| formula | symmetry | case | functional | lattice thermal conductivity (kL) [W/mK] |
|---|---|---|---|---|
| Al2CaO4 | P2/c, No. 13 | at a temperature of 300 K | ML-r2SCAN+U | 4 |